Properties predicted by machine learning for real and hypothetical materials:

compound; symmetry; case; method; remark; result
1L molybdenum disulfide on a nickel(111) electrode; -; -; ML-r2SCAN+rVV10 with HSE06 band edges; this method failed a lab check; electron barrier height 0.8 eV
W2MnYO8; Pc; -; ML-DFT-HSE06; -; electronic part of the relative permittivity (εel) 4.9
Ca5GeP2; C2; Nd on Ca's site; an ML model of the study of a defect (r2SCAN, against HSE06's band edges); further charges may be stable; defect formation energy for a midgap Fermi level, minimized over the allowed atomic chemical potentials 0.2 eV
GaCsGeSb; Pna2_1; -; ML-HSEsol; without LO-TO splitting; ω_max(Γ) 269 cm^-1
InIrMg2; P-42c; (101) facet; ML-DFT-r2SCAN; -; electron work function 3.6 eV
Fe2Cr2KO10; P3; neutral missing oxygen atom (VO), O-rich; ML-DFT-r2SCAN; -; defect formation energy 0.6 eV
GeAs2; Pbam; -; ML-evGW0; -; predicted electronic band gap 1.5 eV
C13H14N4O4; P-1; -; ML-r2SCAN and r2SCAN+rVV10; -; electronic part of the relative permittivity (εel) 3.1